Estimates, from a fitted model

Sc0.19Yb1.81Si2O7? ML-estimated elastic modulus is 187 GPa.